Machine-learning estimates, not calculations

- o-hafnia [Pca2₁], (Ti_Hf + Cuᵢ) complex: ML-estimated HSE06 pairing energy (energy released on pairing) for (Ti_Hf-Cuᵢ)[−2] from Ti_Hf[−1] + Cuᵢ[−1] 0.41 eV
- 3C-SiC [F-43m], B on C's site next to Sb on Si's site: ML-estimated HSE06 pairing energy (energy released on pairing) for EF at midgap 1.06 eV